Machine-learning estimates, not calculations

Calculations on Pd migration by the interstitial mechanism in HfO2 (P21/c) (monoclinic, charge +1) with estimated r2SCAN yield a hopping barrier for long-range diffusion of 2.91 eV.
With ML-estimated HSE06, we obtain for the Cl_C substitutional defect next to a single H interstitial in C (Fd-3m) (remark: shallow levels aren't counted) a depth of the +2/+1 level below the CBM of 3.19 eV.
With ML-predicted HSE06, we obtain for the first-neighbour pair formed by substitutional Ge on the Ga site and Y at a site normally held by Ga in wurtzite GaN a pair binding energy (Ge_Ga(+1) + Y_Ga(0) → Ge_Ga–Y_Ga(+1)) of 0.06 eV.
Calculations on a Ni atom at an interstitial site beside Na in place of one Si atom in silicon with estimated HSE06 yield a binding energy with pair and constituents neutral of 1.02 eV.
With ML-HSE06, we obtain for substitutional K on the Ga site next to the Be_Ga substitutional defect in zinc-blende GaP a defect-pair binding energy for Be_Ga(-1) + K_Ga(-2) → Be_Ga–K_Ga(-3) of -0.33 eV.
Calculations on S migration by the interstitial mechanism in SiGe (F-43m) (ordered zinc-blende, charge +2) with ML-predicted r2SCAN yield a rate-limiting migration barrier of 1.15 eV.
With ML-HSE06, we obtain for a complex of La substituting for Ti and a Na atom at an interstitial site in anatase (TiO2) a fixed-charge binding energy (q = +1) of 0.05 eV.
With ML-estimated HSE06, we obtain for a nearest-neighbor pair of La in place of one Mg atom and Hf in place of one Mg atom in MgO (Fm-3m) a neutral-state association energy of 0.66 eV.
With ML-predicted HSE06, we obtain for the 1NN complex of a single N interstitial with B at a site normally held by Si in 4H-SiC a binding energy (positive if they attract) (B_Si(-1) + N_i(0) → B_Si–N_i(-1)) of 1.17 eV.
With estimated HSE06, we obtain for the 1NN complex of an extra Co atom between lattice sites with the V_O defect in wurtzite ZnO (P63mc) (remark: shallow levels aren't counted) a transition level above valence band (+4/+3) of 0.33 eV.
With ML-HSE06, we obtain for an O atom at an interstitial site beside a Be interstitial in β-Si3N4 (P63/m) (remark: shallow levels aren't counted) a +1/0 level, VBM-referenced of 0.89 eV.
Calculations on the Sn interstitial, q = +4 in ZrSiO4 (I41/amd) (zircon-type) with ML-estimated r2SCAN yield a kinetic barrier to long-range diffusion of 1.3 eV.
With ML-r2SCAN, we obtain for migration of interstitial P in BeO (P63mc) (wurtzite, charge +1) a rate-limiting migration barrier of 1.62 eV.
With surrogate HSE06, we obtain for the Li_Al-Mn_Al complex in sapphire (Al2O3) (remark: shallow levels aren't counted) a position of the 0/-1 level above the VBM of 1.69 eV.
With estimated HSE06, we obtain for a complex of the Ta-on-Hf substitution and a single Ta atom replacing Hf at nearest-neighbour separation in zircon-type HfSiO4 (remark: shallow levels aren't counted) a E_C − ε(0/-1) of 1.59 eV.
Calculations on substitutional As on the N site immediately neighbouring W occupying one Al site in wurtzite AlN (P63mc) with ML-predicted HSE06 (remark: shallow levels aren't counted) yield a ε(+1/0) referenced to the valence band edge of 3.85 eV.